Machine-learning estimates, not calculations

4H-SiC (space group P63mc), Cl on Si's site next to Si on C's site
functional: ML-HSE
remark: shallow levels aren't counted
trap level E_t − E_v (1−/2−): 3.13 eV